Machine-learning estimates, not calculations

ML-predicted hybrid DFT (HSE06) gives a pair made of a chlorine dopant on a silicon site and a chlorine interstitial defect (Cl_Si–Cl_i) in 4H-SiC (space group P6_3mc, no. 186) a complex binding energy (positive means attraction) for Cl_Si[-] + Cl_i[-] → (Cl_Si–Cl_i)[2-] of 1.79 eV. ML-hybrid DFT (HSE06) gives a pair made of a fluorine dopant on an oxygen site and a carbon interstitial defect (F_O–C_i) in monoclinic ZrO2 a complex binding energy (positive means attraction) for Fermi energy at mid-gap of -0.57 eV. ML-hybrid DFT (HSE06) predicts that Ca on Hf's site next to Ti on Hf's site in HfO2 (space group Pca21) has a complex binding energy (positive means attraction) for neutral pair from neutral constituents of 0.54 eV. surrogate hybrid DFT (HSE06) gives a pair made of a tungsten dopant on an aluminum site and an yttrium dopant on an aluminum site (W_Al–Y_Al) in alpha-Al2O3 (space group R-3c, no. 167) (remark: shallow levels aren't counted) a (2+/3+) level relative to the valence band maximum of 2.5 eV.